Rough figures, taken from calculations and perturbed at random

HfZrO4 (space group Pc), La on Hf's site next to La on Zr's site, an ordered alloy
functional: approximate HSE06
complex binding energy (energy released on pairing) for neutral defects: 0.95 eV

Si (silicon), divacancy (V2)
functional: approximate HSE06
complex binding energy (energy released on pairing) for V_{Si}^{1-} + V_{Si}^{1-} -> (V_{Si}-V_{Si})^{2-}: 2.09 eV

HfO2 (space group Pca21), Ti on Hf's site next to Zr on Hf's site
functional: approximate HSE06
complex binding energy (energy released on pairing) for Ti_{Hf}^{1-} + Zr_{Hf}^{0} -> (Ti_{Hf}-Zr_{Hf})^{1-}: 0.2 eV

alpha-alumina, C on the Al site neighboring Si on the Al site
functional: approximate HSE06
complex binding energy (energy released on pairing) for C_{Al}^{1-} + Si_{Al}^{1+} -> (C_{Al}-Si_{Al})^{0}: 0.72 eV

zincblende silicon carbide, Al on the Si site neighboring a missing Si atom
functional: approximate HSE06
remark: Al_Si–v_Si(-1) can rearrange into a lower defect; Al_Si–v_Si can rearrange into a lower defect; v_Si can rearrange into a lower defect
complex binding energy (energy released on pairing) for Al_{Si}^{1-} + V_{Si}^{0} -> (Al_{Si}-V_{Si})^{1-}: -0.06 eV

monoclinic ZrO2 (space group P21/c), Al on Zr's site next to F on O's site
functional: approximate HSE06
complex binding energy (energy released on pairing) for neutral defects: 4.77 eV

wurtzite GaN (space group P63mc), In on Ga's site next to Mg on Ga's site
functional: approximate HSE06
remark: a level of In_Ga–Mg_Ga(0) may be missing
complex binding energy (energy released on pairing) for neutral defects: -0.43 eV